Rough figures, taken from calculations and perturbed at random.

Turning to the Sr-Ta pair (Sr_Hf–Ta_Hf) in o-HfO2 (Pca21) (remark: some electrons of Sr_Hf–Ta_Hf(-4) may be the host's own), the approximate PBE0 (2-/4-) level relative to the valence band maximum amounts to 6.28 eV.
The approximate HSE06 result for the association energy for C_Si^{×} + Te_Si^{×} ⇌ (C_Si-Te_Si)^{×} (energy released on pairing) of the C-Te pair (C_Si–Te_Si) in c-Si is 0.91 eV.
Question: For Sn on Hf's site next to interstitial H in monoclinic HfO2 (P21/c), what is the metastable (2-/3-) level's depth below the conduction band minimum in approximate HSE06? Answer: about 1.89 eV.
The approximate HSE06 with spin–orbit coupling functional places the barrier height for electrons going from Al0.9375Ga0.0625P to GaP for the Ga0.0625Al0.9375P/GaP heterojunction on a (110) GaP substrate at about 0.38 eV.
Approximate r2SCAN+rVV10 work of separation for I4/mmm MoSi2(101) on R-3 MgPSe3(0001) (remark: this method failed a lab check: work of separation): 0.2 J m-2.
The short answer is that the approximate r2SCAN dopant energy at the interface relative to that in bulk In0.5Ga0.5P for Be substituting for Al, Ga or In at the In0.5Al0.5P/In0.5Ga0.5P(001) interface (1.55×10¹⁴ per cm²) is about 0.0 eV.
Our approximate r2SCAN estimate of the upper-bound estimate of the three-dimensional migration energy barrier for Ru migration by the interstitial mechanism in YOF (R-3m, rhombohedral, charge +1, unpaired electrons: 1) (remark: The lowest form's or the saddle's largest moves, in the smaller cell and then in HSE06, add up to over 0.8 Å, so HSE06's value is less sure) is about 4.37 eV.
